Estimates for ideal, clean interfaces

Pm-3m ThRh3(100) on R-3m KDyS2(0001) was studied in ML-r²SCAN+rVV10 (remark: this method failed a lab check: work of separation), where its interface separation energy equals 0.45 J/m2. Within ML-r²SCAN+rVV10, Cmmm Ta5B6(010) on P4/mmm TiAl(110) is found to have an interface separation energy of 4.5 J/m2. LaSeF (10-12) on an AlO2H (100) substrate was studied in ML-r²SCAN+rVV10, where its interface separation energy equals 0.71 J/m2. Within ML-r²SCAN+rVV10, TaB2 (10-12) on a ZnCl2 (010) substrate (remark: this method failed a lab check: work of separation) is found to have an interface separation energy of 1.72 J/m2. Within ML-r²SCAN+rVV10, Nb3B2 (110) on a CuAl (11-2) substrate is found to have an interface separation energy of 3.97 J/m2. Within ML-r²SCAN+rVV10, Fm-3m Al(111) on R-3m Ba3V2O8(0001) (remark: this method failed a lab check: work of separation) is found to have an interface separation energy of 0.31 J/m2. TiS2 (0001) on a CaSb2O6 (11-20) substrate was studied in ML-r²SCAN+rVV10, where its interface separation energy equals 0.29 J/m2. Within ML-r²SCAN+rVV10, NbPd3 (101) on a SnS (100) substrate (remark: this method failed a lab check: work of separation) is found to have an interface separation energy of 2.79 J/m2. Within ML-r²SCAN+rVV10, Nb (111) on an InTaO4 (010) substrate (remark: this method failed a lab check: work of separation) is found to have an interface separation energy of 2.73 J/m2. Within ML-r²SCAN+rVV10, PaN (111) on a SrMg2Bi2 (0001) substrate (remark: this method failed a lab check: work of separation) is found to have an interface separation energy of 1.59 J/m2. Within ML-r²SCAN+rVV10, AgAlTe2 (110) on a Te (10-10) substrate is found to have an interface separation energy of 0.41 J/m2. α-W (110) on an YB2 (10-11) substrate was studied in ML-r²SCAN+rVV10, where its interface separation energy equals 3.58 J/m2. Within ML-r²SCAN+rVV10, SrCuAs (10-10) on an InAs (100) substrate is found to have an interface separation energy of 1.23 J/m2. Within ML-r²SCAN+rVV10, I4/mcm TiSb2(101) on Pm-3m ZrRu(100) is found to have an interface separation energy of 3.51 J/m2. LaSeF (0001) on a CaAgP (10-10) substrate was studied in ML-r²SCAN+rVV10, where its interface separation energy equals 1.84 J/m2. Within ML-r²SCAN+rVV10, P4/mmm NbIr(110) on C2/m Lu2Si2O7(110) (remark: this method failed a lab check: work of separation) is found to have an interface separation energy of 1.84 J/m2. Within ML-r²SCAN+rVV10, LiGa (100) on a t-ZrO2 (100) substrate (remark: this method failed a lab check: work of separation) is found to have an interface separation energy of 1.21 J/m2. Within ML-r²SCAN+rVV10, TiCoSb (110) on a Lu2Ti2O7 (110) substrate is found to have an interface separation energy of 1.24 J/m2. Within ML-r²SCAN+rVV10, SiSe2 (010) on a MgSiAs2 (101) substrate is found to have an interface separation energy of 0.31 J/m2. α-W (111) on a cubic HfO2 (110) substrate was studied in ML-r²SCAN+rVV10 (remark: this method failed a lab check: work of separation), where its interface separation energy equals 1.95 J/m2. Within ML-r²SCAN+rVV10, TmAu (100) on a KBr (100) substrate (remark: this method failed a lab check: work of separation) is found to have an interface separation energy of 0.49 J/m2. Within ML-r²SCAN+rVV10, HfRu (100) on a Mg2PN3 (100) substrate (remark: this method failed a lab check: work of separation) is found to have an interface separation energy of 2.3 J/m2. HfIr3 (111) on a Fe2O3 (01-12) substrate was studied in ML-r²SCAN+rVV10 (remark: this method failed a lab check: work of separation), where its interface separation energy equals 2.51 J/m2. DyH2 (110) on a CoPt (001) substrate was studied in ML-r²SCAN+rVV10, where its interface separation energy equals 2.73 J/m2.